Surrogate-model predictions for real and hypothetical materials (not simulated directly).

When the rhombohedral Ti6Ir7Al (21-34) surface (R-3, no. 148) is calculated with ML-r²SCAN, the workfunction is 4.21 eV.
We ran ML-HSE on the monoclinic Zn2Sn2SbP3 (210) surface (C2, no. 5) (from the bulk band edges) and found that its valence band maximum below the vacuum level is 5.13 eV.
We ran ML-HSE on a Mn atom occupying a Zr lattice site in triclinic Hf3ZrO8 (P-1, no. 2) (remark: further charges may be stable) and found that its (0/−1) acceptor level above the valence band is 1.87 eV.
When crystalline Mo3Ir on amorphous ZrO2 with 2 O/nm² between them is calculated with ML-r²SCAN (remark: a learned potential made the glass), the work of separation with slabs frozen at the interface geometry is 3.21 J m⁻².
When the (011) surface of TaI2Cl2 (Immm) is calculated with ML-r2SCAN+rVV10, the valence band maximum below the vacuum level is 6.19 eV.
When tetragonal Ge4RuPt2Rh10 (P4/mmm, no. 123) is calculated with ML-r²SCAN, the formation energy per atom is -0.27 eV per atom.
We ran ML-r2SCANh on monoclinic CsAg3Mo3WO14 (C2/c, no. 15) (remark: without LO-TO splitting) and found that its maximum zone-center phonon frequency (no LO-TO splitting) is 978 cm^-1.
We ran ML-r2SCAN+rVV10 with HSE06 band edges on CuPd(110)/MgF2(100) (rutile structure) and found that its n-SBH is 2.96 eV.
When orthorhombic MnVGa3Mo5 (Fmm2, no. 42) is calculated with ML-r²SCAN, the plasma energy is 2.83 eV.
We ran ML-r2SCAN+rVV10 on amorphous In16Ga8Te76 (remark: a learned potential made the glass) and found that its formation energy per atom (E_form) is -0.15 eV per atom.
We ran ML-r²SCAN on K in Pt at 500 K and found that its Gibbs free energy of grain boundary segregation is -1.33 eV.
We ran ML-r²SCAN on Pd5B2 on CdZnTe2(110) and found that its interfacial energy γ is 0.61 J m⁻².
When the Ca0.5Pb0.5Zr0.5Ge0.5O3–Ba0.5Pb0.5Hf0.25Ge0.75O3 heterointerface, coherently strained to (001)-oriented NaSbO3 is calculated with an ML model of a dielectric-dependent hybrid + spin-orbit coupling (remark: this method failed a lab check), the conduction band step from the first layer to the second layer is -1.58 eV.
We ran ML-r²SCAN on a dilute Te solute in W (Pm-3n) and found that its E_sol relative to the pure solute element is 3.04 eV.
When the Ba3TiS5(001)/BaZrO3(100) heterojunction is calculated with ML-r2SCAN+rVV10 with HSE06 band edges, the valence band step from the substrate to the film is 2.89 eV.
When LiTlCd2Se4 (I-42m) is calculated with ML-r2SCAN+rVV10, the shear elastic modulus is 13.8 GPa.
When orthorhombic Li4Ag2As4S9 (Pbam, no. 55) is calculated with ML-r²SCAN, the shear elastic modulus is 13.8 GPa.
When the SrF2(110)/LaRh(010) interface is calculated with ML-r2SCAN+rVV10 (remark: this method failed a lab check), the work of separation W_sep is 0.85 J m⁻².
We ran ML-r²SCAN on a neutral O-site vacancy in orthorhombic K2RuO4 (Pnma, no. 62) (in the oxygen-rich limit) and found that its defect formation energy is 2.02 eV.
We ran ML-r²SCAN on the monoclinic Ti2VO6 (110) surface (C2/c, no. 15) and found that its γ_surf is 0.73 J m⁻².
When the orthorhombic LaSn4Sb (131) surface (Cmmm, no. 65) is calculated with ML-r²SCAN, the workfunction is 3.91 eV.
We ran ML-r2SCAN+rVV10 with HSE06 band edges on I4/mcm BaTe2(112) on P4mm BaTiO3(110) and found that its valence band step from the substrate to the film is 3.05 eV.
We ran ML-r²SCAN on PrBiSbAs2Rh2 (C2/m) and found that its plasma energy is 2.97 eV.
When the orthorhombic GaIr2O6 (010) surface (Cmmm, no. 65) is calculated with ML-r²SCAN, the workfunction is 6.68 eV.
We ran ML-r2SCAN, quasi-harmonic to first order on orthorhombic Ba3Si4 (Cmcm, no. 63) and found that its r2SCAN-calculated average linear thermal expansivity at T = 300 K is 15.0 ppm/°C.
When tetragonal Mg3Hf2O7 (P-4, no. 81) is calculated with ML-r2SCAN0, the high-frequency dielectric constant is 3.34.
We ran ML-r2SCAN+U on trigonal Ba5V5O14 (P-3m1, no. 164) (remark: without LO-TO splitting) and found that its maximum zone-center phonon frequency (no LO-TO splitting) is 831 cm^-1.
When tetragonal Hf4CoPt (I422, no. 97) is calculated with ML-r²SCAN, the plasma energy is 2.39 eV.
When the VFeSb(110)/CuGaSe2(101) interface is calculated with ML-r2SCAN+rVV10 (remark: this method failed a lab check), the work of separation W_sep is 1.58 J m⁻².
When a P-site vacancy in monoclinic CdZrAsP (Cc, no. 9) is calculated with ML-DD-RSH-CAM (remark: further charges may be stable), the (+1/0) donor level above the valence band is 0.80 eV.
We ran ML-r2SCAN+rVV10 with HSE06 band edges on PbI2 monolayer/Fe(110) (remark: this method failed a lab check) and found that its n-SBH is 0.66 eV.
When tetragonal Ni2P (I4/mcm, no. 140) is calculated with ML-r2SCAN, quasi-harmonic to first order, the r2SCAN-calculated average linear thermal expansivity at T = 300 K is 13.2 ppm/°C.